According to ML-r2SCAN, the (1 1 0) surface of MgNb2Ir3 (P4/mmm) has a work function of 4.45 eV. According to ML-HSE06, non-crystalline Te-As-Se (32 at.% As and 15 at.% Se, balance Te) (remark: a learned potential made the glass) has an estimated gap without tail states of 1.42 eV. At the ML-r²SCAN with HSE06 band edges level, Sb at the Si position (Sb_{Si}) in Zn2SnSiAs4 (I-4) (remark: further charges may be stable) shows a transition level above valence band (+1/0) of 1.16 eV. According to ML-r2SCAN, VP on Si(001) has an interface energy of 1.70 J/m². According to ML-PBEsol, Ta7CuC8 (Fm-3m) has a bulk modulus of 322 GPa. At the ML-HSE06 level, the (1 0 1) surface of BaCrHfO6 (P21) (from the bulk band edges) shows an ionization potential of 7.76 eV. According to ML-r²SCANh, AlWN3 (Cc) has an electronic permittivity of 5.04. According to ML-r2SCAN, RbCa2PO2F6 (Pnma) has a mean electron effective mass of 0.60 electron masses. According to ML-r²SCAN+rVV10, Zn(0001) on Li-ended LiAlO2(101) (γ-LiAlO2 structure) (remark: this method failed a lab check) has a work of separation of 0.56 J/m². According to ML-HSE06, Zr3TiO8 (P-43m) has an electronic permittivity of 4.93. According to ML-r²SCAN+rVV10, non-crystalline Se-In-Ag-S (20 at.% In, 11 at.% Ag and 6 at.% S, balance Se) (remark: a learned potential made the glass) has a density of 5.42 g/cm³. At the ML-r²SCAN+rVV10 level, the (0001) surface of V4C3Sb2 (R-3m) shows a work function of 4.47 eV. According to an ML model of a learned potential, non-crystalline S-Sb-Ga-Se (24 at.% Sb, 15 at.% Ga and 13 at.% Se, balance S) has a density of 4.16 g/cm³. According to ML-r2SCAN, the (1 1 -1) surface of C15H10CdO6 (P2/c) (from the bulk band edges) has an ionization potential of 6.17 eV. At the ML-r2SCAN level, titanium containing dissolved rhodium at 500 kelvin shows a free energy of segregation to grain boundaries of -0.51 eV. At the ML-r2SCAN level, the (1 3 1) surface of K2TaNbSe4O14 (Cmc21) shows an ionization potential of 6.32 eV. At the ML-PBEsol level, HfTa2 (P63/mmc) shows a resistivity at 300 K of 131 μΩ cm. According to ML-r2SCAN, the (0 0 1) surface of CuSn2O3 (P21/c) has a surface energy of 0.23 J/m². According to ML-r2SCAN, Rb3TaS4 (Pnma) (remark: without LO-TO splitting) has a highest zone-center phonon frequency of 451 cm⁻¹. According to ML-HSE06, Y5Al2Se2 (I4/mmm) has an estimated band gap of 0.00 eV. According to an ML model of the study of adsorption in HSE06 (starting from r²SCAN's structures), the (21-31) surface of 4Ha-TaSe2 has an adsorption energy of CO by HSE06 of -0.99 eV. According to ML-HSE06, Cl at the O position (Cl_{O}) in Sc2O3 (Pccn) (remark: further charges may be stable) has a transition level above valence band (+1/0) of 4.87 eV. According to ML-r²SCAN+rVV10, Nd9In3As2PbSe22 (I-42m) has a hole mass of 1.74 m_e. At the ML-r²SCAN+rVV10 level, GaMgPoTe (Pmmm) shows a bulk modulus of 44.7 GPa.